Y₃Al₂Ge₂ (Immm, no. 71) | ML-r²SCAN | bulk elastic modulus 81 GPa